Machine-learning estimates, not calculations

## 4H-SiC, nearest-neighbour configuration of substitutional Be on the Si site and an extra N atom between lattice sites
surrogate HSE06 results
remark: shallow levels aren't counted
ε(+2/+1) referenced to the valence band edge: 0.13 eV

## HfO2 (Pca21), Mg(i) [0], polar orthorhombic
ML-predicted r2SCAN results
diffusion barrier: 1.95 eV

## wurtzite GaN, Ga at a N site paired with an extra, interstitial F atom
ML-predicted HSE06 results
binding energy evaluated at the valence band's top: 2.02 eV